Approximate values from a learned model for materials that may not exist.

Formula; Symmetry; System; Method; Work function φ [eV]
ScPtCu4; F-43m; (110) surface; ML-r²SCAN; 4.28
ScZr2SnIn2; P6_3/mmc; (10-10) surface plane; ML-r²SCAN; 4.07